Learned estimates of DFT results for known or invented materials (not first-principles results)

## Al0.875Ga0.125As0.6875P0.3125/Ge0.5Si0.5 heterojunction, (110) orientation, at the in-plane lattice constant of AlAs0.5P0.5
ML-HSE06+SOC results
predicted E_g(Al0.875Ga0.125As0.6875P0.3125): 1.88 eV

## Zn0.5625Cd0.4375Se/In0.5625Al0.4375As on InAs0.8125P0.1875(110)
ML-HSE06+SOC results
predicted E_g(Zn0.5625Cd0.4375Se): 1.44 eV

## Ga0.5In0.5As/In0.0625Al0.9375As0.5Sb0.5 heterojunction, (001) orientation, at the in-plane lattice constant of GaSb
ML-HSE06+SOC results
predicted E_g(In0.5Ga0.5As): 0.265 eV

## Al0.4375In0.5625P/Si heterojunction, (001) orientation, at the in-plane lattice constant of Si
ML-HSE06+SOC results
predicted E_g(In0.5625Al0.4375P): 1.60 eV